These calculated values have been blurred a little, so none is exact.

For Ca on Y's site next to a vacancy of Y in cubic Y2O3 (Ia-3) (remark: Ca_Y–v_Y(-4) may not be converged), the binding energy E_b (Ca(Y)′ + V(Y)′′′ -> (Ca(Y)-V(Y))′′′′, isolated defects minus complex) at the approximate HSE level of theory is -0.73 eV.
The approximate r2SCAN+rVV10 number for the work of separation of I4/mmm Pt2Si(112) on R-3m PdCoO2(01-12) is about 2.51 J/m^2.
Note on Ge on Si's site next to a vacancy of O in α-quartz SiO2 (P3221) (remark: the host may rearrange around Ge_Si–v_O(-2)): (-/2-) thermodynamic transition level below the conduction band edge with approximate HSE is about 0.73 eV.
Q: What is the approximate HSE metastable (3+/2+) thermodynamic transition level below the conduction band edge for an oxygen–hydrogen defect pair (O(C)–H(i)) in zinc-blende silicon carbide? A: 0.6 eV.
The short answer is that the approximate HSE migration energy along [0 0 1] for Cu(i) diffusion in polar orthorhombic hafnium oxide (Pca2_1, no. 29, q=+2, unpaired electrons: 1) is 1.53 eV.
Approximate PBE0 (-/3-) thermodynamic transition level above the valence band edge for F on O's site next to a vacancy of Ge in alpha-quartz GeO2 (P3121) (remark: F_O–v_Ge(-3) may not be converged; F_O–v_Ge can rearrange into a lower defect): about 4.74 eV.
